The following values are all machine-learning estimates of the named functional's results, rather than calculations or measurements. Some random noise has been added.

Next is B-terminated CuAl2-type W2B(001) coated with Ca(111), with 3.2e14 atoms/cm² of O at the boundary (remark: not checked against measurements), where estimated r²SCAN puts the relaxed work of separation at 1.4 J/m².
When the Tl(0001)/ζ-Fe2N-type Mo2C(110) junction incorporating 5.9e14 C atoms per square centimetre (remark: not checked against measurements) is treated with estimated r²SCAN, the relaxed adhesion energy (work per area to split the interface, minimized over which surface keeps the impurity) is about 0.8 J/m².
The entry for Fe2P-type Pd2Si(10-11) covered first with Cl at a dose of 8.2e14 cm^-2 and then with Pb(001) (remark: this method has passed no lab check, and failed one on pairs that react) records the estimated r2SCAN+rVV10 interfacial work of separation (both surfaces relaxed, impurity retained by the one that binds it more strongly) as about 0.9 J/m².
For reference, the estimated r²SCAN interfacial work of separation (both surfaces relaxed, impurity retained by the one that binds it more strongly) for the Ag(001)/ζ-Fe2N-type W2C(111) boundary decorated with 1.4e15 atoms/cm² of C (remark: not checked against measurements) is about 1.10 J/m².
When B-terminated aluminium diboride-type HfB2(0001) covered first with a sheet density of 5.9e14 Al atoms per cm² and then with Cd(0001) (remark: this method has passed no lab check, and failed one on pairs that react) is treated with estimated r2SCAN+rVV10, the work of adhesion (energy per area to part the interface into relaxed surfaces, leaving the impurity where the energy is lower) is about 2.0 J/m².
The estimated r²SCAN value of the work of separation for Ti-terminated aluminium diboride-type TiB2(0001) covered first with N at 1.9 atoms per nm² and then with Zr(0001) (remark: not checked against measurements) is 3.9 J/m².
The work of separation (relaxed separated slabs minus the joined interface, per unit area, with the impurity on its preferred side) for Ag(001)/anti-rutile-type Ti2N(101) with Mn at an areal density of 5.3 nm^-2 between film and substrate (remark: this method has passed no lab check, and failed one on pairs that react), according to estimated r2SCAN+rVV10, is 2.9 J/m².
Estimated r²SCAN puts the work of separation after relaxation for the Cu(001)/ζ-Fe2N-type V2C(111) stack with 3.4 Cl atoms per square nanometre between the layers (remark: not checked against measurements) at 1.10 J/m².
Estimated relaxed separation work (lower of the values for leaving the impurity on the film or on the substrate) for the Cu(111)-on-anti-anatase-type Mo2N(001) interface carrying 2.8e14 atoms/cm² of H (remark: not checked against measurements) (estimated r²SCAN): 2.23 J/m².
Next is a layer of Pd(111) on a substrate of rock salt-type CaO(110) with S impurities at 1.2e15 cm⁻² sandwiched between them (remark: this method failed a lab check: a work of adhesion's change between two substrates), where estimated r2SCAN+rVV10 puts the relaxed interfacial work of separation at 1.2 J/m².
For a system consisting of a layer of In(101) on a substrate of ZrO2(001) (baddeleyite type) with 12.7 B atoms per square nanometre sandwiched between them (remark: not checked against measurements), the estimated r²SCAN relaxed work of separation is 0.2 J/m².
As for Ag(111) on Ti-terminated 211 MAX-type Ti2SC(0001) with a sheet density of 3.2e14 C atoms per cm² where the two meet (remark: not checked against measurements), the film-substrate work of separation (including relaxation, with the impurity remaining on the surface where it is more stable) with estimated r²SCAN comes out at 2.45 J/m².
Density functional theory with estimated r²SCAN puts the work of separation after relaxation for the interface between Ir(111) and wolframite-type MgWO4(010) containing S at a coverage of 2/3 ML (remark: not checked against measurements) at 0.1 J/m².
Question: For Ag(111) bonded to SiO2(101) (α-cristobalite type) with 7.3 atoms/nm² of C in between (remark: this method failed a lab check: a work of adhesion's change between two substrates), what is the relaxed separation work (lower of the values for leaving the impurity on the film or on the substrate) in estimated r2SCAN+rVV10? Answer: 0.4 J/m².
The estimated r²SCAN prediction for the impurity-modified work of separation of an interface holding H at a dose of 7.4e14 cm^-2 between Cu(111) and TiSi-terminated Mn5Si3-type Ti5Si3(10-11) (remark: not checked against measurements) is about 2.2 J/m².
